Surrogate-model predictions

Q: What does ML-predicted HSE06 give for a complex of As in place of one Ge atom and a K atom at an interstitial site in diamond-cubic Ge (Fd-3m) (remark: shallow levels aren't counted)?
A: The (+2/0) level measured from the valence band maximum is 0.56 eV.

Task: estimate the surrogate HSE06 result for rhenium on the indium site next to a missing indium atom in bixbyite In2O3 (remark: shallow levels aren't counted).
Answer: E(+3/+1) − E_VBM 1.04 eV

Task: estimate the ML-predicted HSE06 result for the N_C-Cl_i pair in diamond (remark: shallow levels aren't counted).
Answer: thermodynamic charge transition level (+1/0) from the valence band 1.96 eV

Q: What does ML-estimated HSE06 give for the Fe_Zr-F_i complex in monoclinic ZrO2 (remark: shallow levels aren't counted)?
A: The position of the -1/-2 level above the VBM is 1.87 eV.